Estimates from a network trained on simulations:

| Compound | Space group | Case | Functional | Remark | Result |
|---|---|---|---|---|---|
| amorphous Mg45Se34O21 oxide | - | - | ML-r2SCAN meta-GGA | a learned potential made the glass | static dielectric constant 9 |
| Na₂CaNpF₈(104) slab | P1̄ | from the bulk band edges | ML-r2SCAN meta-GGA | - | IP 6.4 eV |
| calcium metagermanate (CaGeO₃) | P2₁2₁2₁ | (102)-oriented surface, from the bulk band edges | ML-r2SCAN meta-GGA | - | IP 7.1 eV |
| Pd₅Pt₂Hg₂Sb(221) slab | Cmmm | - | ML-r2SCAN meta-GGA | - | Ead of H using r²SCAN -0.7 eV |
| antifluorite Rh₂P(110) contact on cubic NaCl(110) | - | - | ML-r2SCAN+rVV10 with HSE06 band edges | this method failed a lab check | electron barrier height 2.5 eV |
| Li₂Pu(PO₄)₂ | P3̄m1 | - | ML-r2SCAN meta-GGA | - | effective mass of electrons 16 m_0 |
| MoO3 | P63cm | O migration by the vacancy mechanism, charge: 3, path: the easiest | ML-r2SCAN on a learned potential's paths | - | Em 0.8 eV |
| F-43m GaAs(110) on C2/m As2Te3(001) | - | - | ML-r2SCAN+rVV10 with HSE06 band edges | - | valence band offset (GaAs relative to As₂Te₃) 0.0 eV |
| NaAu(IO₃)₄ | P1 | H interstitial defect | ML-DD-RSH-CAM | further charges may be stable | donor level (+1/0) above Ev 3.2 eV |
| amorphous As19Ga8Si8Te65 | - | - | ML-r2SCAN+D3 | a learned potential made the glass | per-atom formation energy 0.0 eV atom⁻¹ |
| PbPaF7 | P-1 | V on Pa's site | ML-r2SCAN+rVV10 with HSE06 band edges | further charges may be stable | acceptor level (0/−1) above Ev 2.8 eV |
| perovskite Ti₃AlN(111) with an orthorhombic LaYO₃(110) overlayer | - | - | ML-r2SCAN+rVV10 | this method failed a lab check | ideal work of separation (W_sep) 2.4 J/m2 |